non-crystalline Sn–Ge–Sb–Se (10 at.% Sn, 13 at.% Ge, 27 at.% Sb and 50 at.% Se); ML-DFT-r2SCAN (remark: a learned potential made the glass); static dielectric constant: 29.5
scheelite-type ZrGeO4(001)/hexagonal LiO(10-12) junction; ML-r2SCAN+rVV10 with HSE06 band edges; valence band step from LiO to ZrGeO4: -1.35 eV
rhombohedral VCrIn2O6 [No. 146]; ML-r2SCAN+U (remark: without LO-TO splitting); ω_max(Γ): 651 cm⁻¹
NiTiCu2 [P-3m1]; ML-r2SCAN, quasi-harmonic to first order; r²SCAN orientation-averaged coefficient of linear thermal expansion at 300 K: 12.5 ppm/K
monoclinic Bi6Hf2P [No. 12]; ML-DFT-r2SCAN; bulk modulus K: 33.3 GPa
P4/mbm Ta3B2(111) on Pnna GeAsSe(001); ML-r2SCAN+rVV10 (remark: this method failed a lab check); ideal work of separation (W_sep): 2.33 J m-2
Mn in Cu at 450 K; ML-DFT-r2SCAN; GB segregation free energy: -0.24 eV
Ga0.6875In0.3125N/Ga0.4375Al0.5625N heterostructure, strained to ZnO (0001); ML-HSE06 + spin-orbit coupling (remark: this method failed a lab check); valence band step from Al0.5625Ga0.4375N to In0.3125Ga0.6875N: 0.56 eV
CsCrMnF6 [P1]; ML-r2SCAN+U; effective hole mass: 14.8 m0
MgO [Fm-3m], I on O's site, in the growth that favours it most; ML-r2SCAN with HSE06 band edges (remark: further charges may be stable); formation energy for EF in the middle of the band gap: 4.74 eV
Ag(111) in contact with Sc2O3(110); ML-r2SCAN+rVV10 (remark: this method failed a lab check); separation work: 0.82 J m-2
rhombohedral Sn4Ga3 [No. 166]; ML-DFT-r2SCAN; electrical resistivity at 300 K: 12.0 μΩ cm
Ta2Hf3N4 [R-3m], (0001) surface; ML-DFT-r2SCAN; work function Φ: 4.62 eV
Ti3BeB5 [Cmcm]; ML-DFT-r2SCAN; shear elastic modulus: 245 GPa
monoclinic Co7Rb7Si3S18 [No. 8]; ML-r2SCAN+rVV10; heat of formation: -0.92 eV atom⁻¹
monoclinic FeCd2CeNaI12 [No. 15]; ML-r2SCAN+U; effective hole mass: 2.47 m0